A (0001)-oriented surface of Rb1 Sc1 Te2 in R-3m, no. 166 was studied in ML-r2SCAN+rVV10, where its valence band maximum below the vacuum level equals 1.49 eV.
Within ML-r2SCAN, from the Fermi surface, Au1 Ir1 Sc1 in Pnma, no. 62 is found to have a directionally averaged Drude plasma energy of 3.55 eV.
bilayer NiI2 was studied in ML-r2SCAN+rVV10 (remark: this method failed a lab check), where its work of adhesion equals 0.228 J m⁻².
Within ML-r²SCAN, Y3Sc3TeAs4Se in P63mc is found to have a room-temperature resistivity of 25.1 μΩ-cm.
Al1 As1 Te1 Zn1 in R3m, no. 160 was studied in ML-r2SCAN+rVV10, where its formation energy per atom equals -0.52 eV atom⁻¹.
A (101)-oriented surface of Ba1 La2 Sb2 Te3 in P4/nmm, no. 129 was studied in ML-PBEsol, where its surface energy equals 0.49 J m⁻².
C14H15N3 in Pca21 (temperature: 300) was studied in ML-r²SCAN, where its isotopically pure average lattice thermal conductivity at 300 K (r2SCAN, BTE) equals 1.37 W/m-K.
Be_i migration in BeSe (beryllium selenide) in P6_3mc, no. 186 (ion charge: 2, path: the easiest) was studied in ML-HSE06 on a learned potential's paths, where its diffusion barrier equals 0.43 eV.
The (10-11) surface of TeZr2As2Se in P-6m2 was studied in ML-r²SCAN, where its surface energy equals 0.64 J m⁻².
Ag2 Hf1 Ir1 O5 in P2_1/c, no. 14 was studied in ML-r²SCAN, where its shear modulus of elasticity equals 39.5 GPa.
Cd1 Mg4 Pt2 in R-3m, no. 166 was studied in ML-r²SCAN, where its plasma energy equals 5.51 eV.
Within ML-r2SCAN+rVV10, a film of rhombohedral Sb(0001) on cubic CaSe(100) (remark: this method failed a lab check) is found to have an interfacial work of separation of 0.34 J m⁻².
GaN(0001) covered by ScZn was studied in ML-r2SCAN with HSE06 band edges (remark: this method failed a lab check), where its n-type Schottky barrier equals 0.73 eV.
a crystalline Sc3TaN4 electrode on Al2O3 was studied in ML-r²SCAN (remark: a learned potential made the glass), where its unrelaxed work of separation equals 1.54 J m⁻².
Within ML-r2SCAN+rVV10, Au1 Hg1 in Pm-3m, no. 221 is found to have a K0 of 101 GPa.
GaP(001) covered by YPt3 was studied in ML-r²SCAN, where its interfacial energy equals 0.22 J m⁻².